Machine-learning estimates, not calculations

[ML-estimated r2SCAN+rVV10] P6/mmm MgB2(0001)/Pm-3m TmMg(100): interface separation energy = 4.6 J/m2
[ML-estimated r2SCAN+rVV10] P21/m HfTe3(001)/Pm-3m TiIr3(100): interface separation energy = 2.3 J/m2
[ML-estimated r2SCAN+rVV10] F-43m NiMnSb(110) on P21/c As2S3(010) (remark: this method failed a lab check: work of separation): interface separation energy = 1.3 J/m2
[ML-estimated r2SCAN+rVV10] P6/mmm ZrB2(10-11)/P-3m1 HfS2(0001) (remark: this method failed a lab check: work of separation): interface separation energy = 0.8 J/m2
[ML-estimated r2SCAN+rVV10] R-3m As(0001) on P63mc ZnO(10-10) (remark: this method failed a lab check: work of separation): interface separation energy = 0.6 J/m2
[ML-estimated r2SCAN+rVV10] Fm-3m TiN(100) on P-31m CdAs2O6(10-10) (remark: this method failed a lab check: work of separation): interface separation energy = 2.6 J/m2
[ML-estimated r2SCAN+rVV10] Pm-3m PaIr3(111)/I4/mcm Ta2Si(112): interface separation energy = 4.6 J/m2
[ML-estimated r2SCAN+rVV10] P-3m1 ZrS2(0001)/Fm-3m Xe(100): interface separation energy = 0.1 J/m2
[ML-estimated r2SCAN+rVV10] I4/mmm TaNi2(001)/F-43m InAs(110) (remark: this method failed a lab check: work of separation): interface separation energy = 2.6 J/m2
[ML-estimated r2SCAN+rVV10] P63/mmc Mg(10-11)/Fm-3m Al(111): interface separation energy = 1.5 J/m2
[ML-estimated r2SCAN+rVV10] Pm-3m HfIr3(100)/C2/m NbSb2(001): interface separation energy = 4.6 J/m2
[ML-estimated r2SCAN+rVV10] P63/mmc Tm(10-10) on Fm-3m Pt(111): interface separation energy = 5.2 J/m2
[ML-estimated r2SCAN+rVV10] Pmmn Cu3Al(100) on I222 Ag2BaSnS4(100) (remark: this method failed a lab check: work of separation): interface separation energy = 1.1 J/m2
[ML-estimated r2SCAN+rVV10] P42/mnm TaO2(100)/P42/mbc SeO2(100) (remark: this method failed a lab check: work of separation): interface separation energy = 1 J/m2
[ML-estimated r2SCAN+rVV10] I4/mcm Ta2B(001)/P-3m1 Ag2F(10-10): interface separation energy = 3.4 J/m2
[ML-estimated r2SCAN+rVV10] I4/mmm Bi2O2Se(103)/R-3m B6As(10-11): interface separation energy = 1.8 J/m2
[ML-estimated r2SCAN+rVV10] R-3c Ga2O3(10-11)/Fm-3m K2PdCl6(100): interface separation energy = 0.3 J/m2
[ML-estimated r2SCAN+rVV10] Fd-3m Fe3O4(110)/F-43m AlAs(110) (remark: this method failed a lab check: work of separation): interface separation energy = 1.5 J/m2
[ML-estimated r2SCAN+rVV10] R-3m Bi3Se4(0001)/P63/mmc Hf2S(0001): interface separation energy = 3.5 J/m2
[ML-estimated r2SCAN+rVV10] Pnnm Zr2Se(100)/Ibam Ba2ZnSb2(011) (remark: this method failed a lab check: work of separation): interface separation energy = 1.1 J/m2
[ML-estimated r2SCAN+rVV10] Fm-3m Pd(100) on P-6m2 ZrTe(10-11): interface separation energy = 3.7 J/m2
[ML-estimated r2SCAN+rVV10] I41md NbP(001)/Pm-3n Cr3Si(100): interface separation energy = 4.4 J/m2
[ML-estimated r2SCAN+rVV10] Aem2 Bi2TeO5(100) on F-43m ZnS(100): interface separation energy = 0.7 J/m2
[ML-estimated r2SCAN+rVV10] R32 Ni3Se2(01-12)/I-42d CuInSe2(101) (remark: this method failed a lab check: work of separation): interface separation energy = 0.5 J/m2
[ML-estimated r2SCAN+rVV10] Pm-3n Nb3Pt(111) on P63/mmc Nb2AlC(0001): interface separation energy = 4.4 J/m2
[ML-estimated r2SCAN+rVV10] Ba(110) on a HfSi(210) substrate (remark: this method has passed no lab check, and failed one on pairs that react): work of interfacial separation per unit area = 1.5 J/m2
[ML-estimated r2SCAN+rVV10] Cmcm Hf3AlN(010)/Cmcm InI(001) (remark: this method failed a lab check: work of separation): interface separation energy = 1.8 J/m2
[ML-estimated r2SCAN+rVV10] Fd-3m LaRu2(100)/Fd-3m ZrMo2(100): interface separation energy = 5.3 J/m2
[ML-estimated r2SCAN+rVV10] P63mc InN(10-10)/I41/a BaMoO4(101): interface separation energy = 0.9 J/m2
[ML-estimated r2SCAN+rVV10] C2/m Ni3Sn4(001)/Fm-3m RbF(100) (remark: this method failed a lab check: work of separation): interface separation energy = 0.3 J/m2
[ML-estimated r2SCAN+rVV10] Pnma CoB(110)/Pm-3m VTc(100): interface separation energy = 5.5 J/m2
[ML-estimated r2SCAN+rVV10] P4/mmm CoPt(001)/R-3m RbErO2(0001) (remark: this method failed a lab check: work of separation): interface separation energy = 0.5 J/m2